ML estimates for possibly hypothetical materials (not first-principles results).

ML-DFT-HSE06 predicts that a neutral O vacancy in Ra2LaTaO6 (C2/m, monoclinic) (O-rich) has a formation energy E_f of 6.6 eV.
ML-DFT-r2SCAN predicts that a neutral Al vacancy in O2MnAl (Fm-3m, cubic) (Al-rich) has a formation energy E_f of 1.2 eV.
ML-DFT-r2SCAN predicts that a neutral Sr vacancy in distrontium titanate (Sr2TiO4) (P21/c, monoclinic) (Sr-rich) has a formation energy E_f of 9.6 eV.
ML-DFT-r2SCAN predicts that a neutral O vacancy in Ce12Sc4Nb5N6O12 (R3m, rhombohedral) (O-rich) has a formation energy E_f of 6.1 eV.
ML-DFT-r2SCAN predicts that a neutral Ba vacancy in Ba2MgLa6O12 (R-3) (Ba-rich) has a formation energy E_f of 7.8 eV.
ML-DFT-r2SCAN predicts that a neutral N vacancy in Ba3CaGeN4 (P-1) (N-rich) has a formation energy E_f of 1.7 eV.
ML-DFT-r2SCAN gives a neutral Ir vacancy in CrIr2Ag (Pmma) (Ir-rich) a formation energy E_f of 1.7 eV.
ML-DFT-r2SCAN predicts that a neutral Sn vacancy in CaIrSn (P4/nmm) (Sn-rich) has a formation energy E_f of 2.8 eV.
ML-DFT-r2SCAN predicts that a neutral Ba vacancy in BaMgZnSn2 (I-4m2, tetragonal) (Ba-rich) has a formation energy E_f of 2.9 eV.
ML-DFT-r2SCAN predicts that a neutral S vacancy in Rb2Cu2CrS4 (P42/mcm, tetragonal) (S-rich) has a formation energy E_f of 2.9 eV.
ML-DFT-r2SCAN predicts that a neutral O vacancy in Ba3BiCr4O14 (Pmma, orthorhombic) (O-rich) has a formation energy E_f of 1.8 eV.
ML-DFT-r2SCAN gives a neutral Mg vacancy in Mg8Ru5 (P21/c) (Mg-rich) a formation energy E_f of 1.4 eV.